Output of a DFT surrogate for possibly hypothetical materials (not calculations).

Compound, Space group, Method, Intrinsic resistivity at 300 K [μΩ·cm]
intermetallic Sc2Mn3In3, "Pmmm, #47", ML-r²SCAN, 40.2